Predictions of a model fitted to DFT for possibly hypothetical materials (not first-principles results).

formula & space group & system & theory & remark & result \\
\hline
silver titanate & Cmc21, orthorhombic & - & ML-r2SCAN & - & shear modulus 12.0 GPa \\
Fe5Si & P4/mmm, tetragonal & - & ML-r2SCAN & - & plasma frequency 4.92 eV \\
Sr3Fe2(SO3)6 & R-3c & - & ML-r²SCAN+U and HSE06 & - & static dielectric constant 7.9 \\
tetragonal Zr3GeO8 (001)/monoclinic HfSe3 (001) heterojunction & - & - & ML-r²SCAN+rVV10 with HSE06 band edges & - & valence offset (film less substrate) -2.67 eV \\
Ca4La15Dy6 & P4/mmm & - & ML-r2SCAN & - & plasma energy in r2SCAN 2.01 eV \\
SrCd2As2 & P-3m1, trigonal & temp. 300 K & ML-r²SCAN+rVV10 & - & isotopically pure lattice thermal conductivity 3.4 W/(m K) \\
Sc3TaC & Pm-3m, cubic & Sc vacancy hopping, path: the easiest & ML-r²SCAN on a learned potential's paths & - & migration barrier 0.88 eV \\
YHoCu4Ir10 & P3m1 & - & ML-r2SCAN & 4f levels left out & estimated band gap 0.00 eV \\
bilayer Cu2Te4S3Cl2 & - & - & ML-r²SCAN+rVV10 & this method failed a lab check & work of separation 0.335 J/m² \\
Nb2Mn4Ga3 & P-3m1, trigonal & - & ML-r2SCAN & - & plasma frequency 2.60 eV \\
glassy Fe44Ni30P26 & - & - & ML-r2SCAN & a learned potential made the glass & density 7.29 g/cm³ \\
TiCoRuAl (100) surface & F-43m, cubic & from the bulk band edges & ML-r2SCAN & - & ionization energy 3.67 eV \\
Sr2YAgS4 & C2/m, monoclinic & - & ML-r²SCAN+rVV10 & - & hole mass 0.79 m_e \\
BaLaCr22Au9O40 & R-3m & (0001) surface & ML-r²SCAN+U & - & surface energy 1.37 J/m² \\
Au5In2Ga & P1, triclinic & - & ML-HSE06 & - & estimated band gap 0.00 eV \\
HfBi & Cmcm & (041) surface & ML-r²SCAN+rVV10 & - & work function 4.23 eV \\
CuNi2O4 (10-1) surface & C2/m, monoclinic & - & ML-r2SCAN & - & work function 5.82 eV \\
crystalline TaZrC2 deposited on amorphous ZrO2, with 4.5 interfacial O atoms per nm² & - & - & ML-r2SCAN & a learned potential made the glass & unrelaxed work of separation 3.70 J/m² \\
CaIn2SiSb3As3P4 (010) surface & P-1, triclinic & - & ML-r2SCAN & - & ionization energy 4.74 eV \\
PrRhGe & P-4m2, tetragonal & - & ML-r2SCAN & - & phonon-limited resistivity at 300 K 73 μΩ cm \\
BaGeSO6 & P312 & interstitial O & ML-r²SCAN with HSE06 band edges & further charges may be stable & transition level above valence band (0/-1) 3.39 eV \\
amorphous Hf67Cu33 oxynitride with 31% N & - & - & ML-r²SCAN with HSE06's shift & a learned potential made the glass; this method failed a lab check & estimated Tauc gap 3.30 eV \\
β-Al0.25In0.5Ga1.25O3–β-(Al0.375Ga0.625)2O3 heterointerface grown on β-Al0.75Ga1.25O3(−201) & - & - & an ML model of a dielectric-dependent hybrid + spin-orbit coupling & this method failed a lab check & hole barrier from the first layer into the second 0.56 eV \\
Ra2SnF8 & C2/m & - & ML-r2SCAN & - & hole mass 8.3 m_e \\